Neural-network predictions (not calculations).

## Hg0.6875Cd0.3125Te–In0.8125Al0.1875Sb heterointerface grown on InSb(110)
ML-HSE06 + spin-orbit coupling results
remark: this method failed a lab check
hole barrier from the first layer into the second: -0.21 eV

## single-layer PtSe2/Re(0001) interface
ML-r2SCAN+rVV10 with HSE06 band edges results
remark: this method failed a lab check
electron barrier: 1.05 eV

## SrCu2In2 (R-3, rhombohedral)
ML-r2SCAN meta-GGA results
plasma frequency: 4.31 eV

## Pt2HfGa (P4mm, tetragonal)
ML-r2SCAN meta-GGA results
shear modulus: 63 GPa

## Pt2CuSn4 (R-3m, rhombohedral), (10-11) facet
ML-r2SCAN meta-GGA results
surface energy: 0.82 J/m2

## ordered Hg0.125Cd0.875Te (F-43m, cubic), Sm incorporated on the Cd sublattice (SmCd)
ML-DD-RSH-CAM results
remark: further charges may be stable; 4f levels left out
transition level above valence band (+1/0): 1.62 eV

## RbTcO4 (P213, cubic)
ML-PBE0 results
electronic permittivity: 2.33

## Zr3ScAlV2O12 (P-1, triclinic)
ML-r2SCAN+U results
shear modulus: 94 GPa

## Ta4C2AsSe (P-6m2)
ML-r2SCAN meta-GGA results
plasma frequency: 4.74 eV

## SmSnF7 (P21/c), (102) surface, from the bulk band edges
ML-HSE06 hybrid DFT results
remark: 4f levels left out
ionization energy: 11.52 eV

## MnPtZn2 (Pmmn, orthorhombic)
ML-r2SCAN meta-GGA results
bulk modulus: 141 GPa

## Zr21Cr2Ni7N8 (P4mm, tetragonal)
ML-r2SCAN meta-GGA results
estimated band gap: 0.00 eV

## TiSi2(010) (Cmcm)/orthorhombic AlInN2(110) [wurtzite (10-10)] stack
ML-r2SCAN+rVV10 with HSE06 band edges results
remark: this method failed a lab check
electron barrier: 0.15 eV

## single-layer TiS3/Re(10-10) interface
ML-r2SCAN+rVV10 results
unrelaxed work of separation: 5.09 J/m²

## MnP4 (P-1, triclinic), Zr incorporated on the P sublattice (ZrP), Δμ at the growth limit of lowest defect ΔHf
ML-r2SCAN with HSE06 band edges results
remark: further charges may be stable
formation energy with Fermi level in mid gap: 3.22 eV

## Cs3HS2 (Amm2)
ML-r2SCAN+rVV10 results
mean electron effective mass: 0.50 m_e

## BaAgVO4 (Pnma, orthorhombic)
ML-r2SCAN meta-GGA results
static dielectric constant: 14.1

## glassy Al0.86Ba0.14O1.43
ML-r2SCAN+rVV10 results
remark: a learned potential made the glass
formation energy: -3.26 eV/atom

## trigonal CaZn2P2(10-11) on top of cubic ZnS(100), fit 2
ML-r2SCAN+rVV10 with HSE06 band edges results
valence offset (film less substrate): 1.53 eV

## ordered LiBa0.5Ca0.5P (P-3m1, trigonal), (10-11) facet
ML-r2SCAN meta-GGA results
ionization energy: 2.84 eV

## In4GeSb2Te (I-42m, tetragonal), (101) facet
ML-DFT (PBEsol) results
surface energy: 0.51 J/m2

## ordered CdGeAs1.5P0.5 (C2, monoclinic)
ML-r2SCAN+rVV10 results
mean lattice thermal conductivity with one isotope of each element at 300 K by the Boltzmann equation in r2SCAN: 7.4 W/(m K)

## Ho3AlO6 (Cmc21, orthorhombic)
ML-HSE06 hybrid DFT results
electronic permittivity: 3.53

## Sb2O(SeO4)2 (P41212, tetragonal)
ML-r2SCAN meta-GGA results
electronic permittivity: 3.74

## melt-quenched amorphous Ta2O5-doped SiO2 (5.3 mol% Ta2O5)
an ML model of a learned potential results
density: 2.68 g/cm³

## Nb5Hf4 (I4/m, tetragonal), (001) facet
ML-r2SCAN meta-GGA results
work function: 3.64 eV

## ThSi3O8 (C2/m)
ML-r2SCAN meta-GGA results
electronic permittivity by r2SCAN: 3.17

## LiZnGaAs2 (P-4m2, tetragonal), (110) facet, from the bulk band edges
ML-r2SCAN+rVV10 results
ionization energy: 4.41 eV

## Co(0001) on Mo-ended MoC(0001) (tungsten carbide structure)
ML-r2SCAN+rVV10 results
remark: this method failed a lab check
work of separation: 4.88 J/m²

## glassy Sb64Se14Te5Zr17
ML-r2SCAN with HSE06's shift results
remark: a learned potential made the glass; this method failed a lab check
estimated Tauc gap: 0.64 eV

## Ir on GaSb(001)
ML-r2SCAN meta-GGA results
interface energy: 0.68 J/m²

## Lu3MgN (Pm-3m), neutral N vacancy, N-rich
ML-r2SCAN meta-GGA results
formation energy: 4.59 eV